Values estimated by a neural network for real and hypothetical materials.

formula  symmetry  case  method  remark  acceptor ionization energy (1−/0) [eV]
bixbyite Dy2O3  -  N_O  ML-r2SCAN with HSE06 band edges  further charges may be stable; 4f levels left out  2.37
AuAsS  No. 29  F_S  ML-HSE06  further charges may be stable  0.51
In3CuP2Te2  No. 115  V_Cu  ML-HSE06  further charges may be stable  0.04
Ba2Sn  Pnma  V on Sn's site  ML-DD-RSH-CAM  further charges may be stable  0.33
Mg2SeS  No. 115  P_Se  ML-HSE06  further charges may be stable  1.69
Ta2Sn2O9  No. 10  Cr_Sn  ML-HSE06  further charges may be stable  1.56
TiO2  No. 164  V_O  ML-r2SCAN+rVV10 with HSE06 band edges  further charges may be stable  3.61
ZrSe3  No. 11  P_Se  ML-DD-RSH-CAM  further charges may be stable  0.52
BeMg3Te4  No. 215  Mg_Te  ML-HSE06  further charges may be stable  2.58
GdYAl2O6  Pmn21  Y vacancy  ML-r2SCAN with HSE06 band edges  further charges may be stable  1.17
ZnHgMg2Se4  No. 121  Na_Hg  ML-r2SCAN+rVV10 with HSE06 band edges  further charges may be stable  0.43